Machine-learning estimates, not calculations

estimated r2SCAN+rVV10 gives cubic YIr2 (111) on cubic SiC2N4 (111) (remark: this method failed a lab check: work of separation) a separation work of 2 J m⁻².